Machine-learning estimates, not calculations

Q: What does ML-predicted HSE06 give for a silicon-on-tin substitution paired with an arsenic-on-tin substitution (SiSn–AsSn) in tetragonal SnO?
A: The pairing energy for neutral pair from neutral constituents (energy cost of separating the pair) is 0.09 eV.